Surrogate-model predictions

| crystal | theory | remark | work of separation [J/m²] |
|---|---|---|---|
| P-3m1 Ta2C(0001) on Pnma CaTiO3(100) | ML-predicted r2SCAN+rVV10 | this method failed a lab check: work of separation | 2.59 |
| BaNbO3(100) (Pm-3m)/AuSn4(110) (Ccce) junction | ML-predicted r2SCAN+rVV10 | - | 1.05 |
| Bi2Sn2O7(110) (Fd-3m)/PbSe(110) (Fm-3m) junction | ML-predicted r2SCAN+rVV10 | - | 0.43 |
| Nb2O5(110) (B-type pentoxide structure) with an Ag(001) overlayer | ML-predicted r2SCAN+rVV10 | this method failed a lab check: a work of adhesion's change between two substrates | 0.78 |
| P4/mmm FePt(100) on P63/mmc Ru(10-11) | ML-predicted r2SCAN+rVV10 | - | 4.97 |
| HfW2(110) (Fd-3m)/Ni2Si(100) (Pnma) junction | ML-predicted r2SCAN+rVV10 | - | 5.25 |
| Mo-terminated Mo2B(001) (CuAl2 structure) with a Fe(110) overlayer | ML-predicted r2SCAN+rVV10 | this method has passed no lab check, and failed one on pairs that react | 5.01 |
| In(101) on Ni2Si(100) (Co2Si structure) | ML-predicted r2SCAN+rVV10 | this method has passed no lab check, and failed one on pairs that react | 2.13 |
| CoSi2(110) (Fm-3m)/Tb(10-10) (P6_3/mmc) junction | ML-predicted r2SCAN+rVV10 | - | 3.55 |
| W2B(001) (I4/mcm)/Mo2B(101) (I4/mcm) junction | ML-predicted r2SCAN+rVV10 | - | 6.1 |
| P4/nmm PrOCl(001) on P2/c ScTaO4(110) | ML-predicted r2SCAN+rVV10 | - | 0.39 |
| C2/c SrAl4O7(110) on R-3m RbHoS2(0001) | ML-predicted r2SCAN+rVV10 | - | 0.32 |
| SnO2(110) (rutile structure) with a Pt(001) overlayer | ML-predicted r2SCAN+rVV10 | this method failed a lab check: a work of adhesion's change between two substrates | 1.73 |
| ZrB2(10-11) (P6/mmm)/Sr3SnO(110) (Pm-3m) junction | ML-predicted r2SCAN+rVV10 | - | 1.1 |
| Au(100) (Fm-3m)/NdS2(100) (P2_1/c) junction | ML-predicted r2SCAN+rVV10 | this method failed a lab check: work of separation | 1.1 |
| MoP(0001) (P-6m2)/BaCO3(001) (Pnma) junction | ML-predicted r2SCAN+rVV10 | this method failed a lab check: work of separation | 0.39 |